Surrogate-model predictions for real and hypothetical materials:

At the ML-r2SCAN with HSE06's shift level, amorphous Zr44Ta31Hf25 oxide (remark: a learned potential made the glass; this method failed a lab check) shows a predicted optical band gap E$_g$ from the Tauc plot of 4.88 eV.